Properties predicted by machine learning for materials that may not exist (not calculations):

When bilayer VPSe4 is calculated with ML-r2SCAN+rVV10 (remark: this method failed a lab check), the W$_{sep}$ is 0.27 J/m2. We ran ML-r²SCAN on the (310) surface of GdScIn2 [Cmcm] and found that its WF is 3.7 eV.